- Mg4BiAl5 (space group No. 139): ML-r2SCAN+rVV10 ρ_calc 3.70 g/cm³
- Mn3Pd4Cu (space group No. 166): ML-DFT-r2SCAN ρ_calc 9.4 g/cm³
- YZn2 (space group P6/mmm): ML-DFT-r2SCAN ρ_calc 6.09 g/cm³
- TlCu7Ir8F48 (space group No. 225): ML-DFT-r2SCAN ρ_calc 5.79 g/cm³
- Ga7Si16AsO48 (space group No. 1): ML-r2SCAN+rVV10 ρ_calc 3.39 g/cm³
- Mg6NiPt5 (space group No. 164): ML-DFT-r2SCAN ρ_calc 10.7 g/cm³
- Sc2Ga3CuAs2Se5 (space group No. 5): ML-DFT-r2SCAN ρ_calc 4.84 g/cm³
- La12Mg3MnAlAg7 (space group P-3m1): ML-DFT-r2SCAN ρ_calc 6.17 g/cm³